crystal; space group; system; method; remark; result
In2Ca3Ge3; Cmcm; -; ML-r²SCAN; -; plasma energy ħω_p 2.05 eV
SrO_x-inserted amorphous SiO2/HfO2; -; -; ML-r²SCAN; "a learned potential made the glass; this method failed a lab check; the HfO2 is largely crystalline"; Vt shift -1.148 V
R-3m LiPb(10-11) on C2/m In2Si2O7(010); -; -; ML-r2SCAN+rVV10; this method failed a lab check; work per unit area to separate the interface into two free surfaces 2.23 J/m^2
Re(0001) bonded to RhSi(001); -; -; ML-r2SCAN+rVV10; this method failed a lab check; reversible work per unit area to separate the interface into two free surfaces 4.10 J/m^2
Pu2CeK3Se6; C2/m; (31-2) surface; ML-r²SCAN; -; ionization potential 3.28 eV
Y(0001) on B-ended TiB2(0001) (aluminium diboride structure); -; -; ML-r2SCAN+rVV10; this method failed a lab check; reversible work per unit area to separate the interface into two free surfaces 5.31 J/m^2
HfBa2O4; P4_2/ncm; Mn atom occupying a Hf lattice site (Mn(Hf)); an ML model of the study of a defect (r2SCAN, against HSE06's band edges, with one trapped carrier's self-interaction removed); further charges may be stable; defect formation enthalpy at mid-gap EF under the growth conditions most favourable to the defect 0.59 eV
LaScO3/SrZr0.75Sn0.25O3 heterojunction, pseudomorphic on NdAlO3(001); -; -; an ML model of a dielectric-dependent hybrid with spin–orbit coupling; this method failed a lab check; valence band discontinuity ΔEv (positive if higher in LaScO3) 0.65 eV
Pd11NiCuIn2Ti9; P-42m; -; ML-r²SCAN; -; plasma energy ħω_p 3.06 eV
V21Mo8Os7Rh; Pmm2; -; ML-r²SCAN; -; plasma energy ħω_p 4.60 eV
amorphous Si71Sc29 oxynitride with 5% N; -; -; an ML model of a learned potential; -; mass density 2.62 g cm⁻³
β-Al1.25In0.5Ga0.25O3/β-In0.25Ga1.75O3 on β-In0.5Ga1.5O3(010); -; -; an ML model of a dielectric-dependent hybrid with spin–orbit coupling; this method failed a lab check; valence band discontinuity ΔEv (positive if higher in β-Al1.25In0.5Ga0.25O3) -0.14 eV
Al2PtCa3O; Fd-3m; aluminum–platinum anti-site defect pair, charge: 0; ML-r²SCAN; -; energy required to interchange two atoms on nearby lattice sites 1.70 eV
Zn0.125Cd0.875Se0.875Te0.125/Cd0.9375Mg0.0625Te on GaSb(110); -; -; ML-HSE06 with spin–orbit coupling; this method failed a lab check; valence band discontinuity ΔEv (positive if higher in Zn0.125Cd0.875Se0.875Te0.125) -0.83 eV
amorphous 64HfO2-36WO3 (mol%); -; -; ML-r2SCAN with HSE06's shift; "a learned potential made the glass; this method failed a lab check"; estimated Tauc gap 4.15 eV
Ti3Sb on SiGe(001); -; -; ML-r2SCAN with HSE06 band edges; this method failed a lab check; ΦBn 0.51 eV
Sr4Nb3O14P; P1; -; ML-r²SCAN; -; mh* 4.1 m_0
HgZn2Si3As6; C2; (20-1) surface; ML-r²SCAN; -; ionization potential 5.20 eV
Ni2Sr5; C2/c; neutral missing Sr atom (v(Sr)), in the strontium-rich limit; ML-r²SCAN; -; E_form 1.22 eV
amorphous 49.4HfO2-30.1TeO2-12Ta2O5-8.4La2O3 (mol%); -; -; ML-r2SCAN+rVV10; a learned potential made the glass; ΔE_form -2.94 eV per atom
Zn5RuHo; P4/mmm; (113) surface; ML-r²SCAN; -; E_surf 1.35 J/m^2
SnGa2Te; I-42d; vanadium atom occupying a Ga lattice site; an ML model of the study of a defect (r2SCAN+rVV10, against HSE06's band edges); further charges may be stable; defect formation enthalpy at mid-gap EF under the growth conditions most favourable to the defect 1.90 eV
Ru(0001) bonded to Mo2N(101); -; -; ML-r2SCAN+rVV10; this method failed a lab check; reversible work per unit area to separate the interface into two free surfaces 4.19 J/m^2
C10H17Cl3FeN4O; P-1; -; ML-r2SCAN+rVV10; -; enthalpy of formation -0.29 eV per atom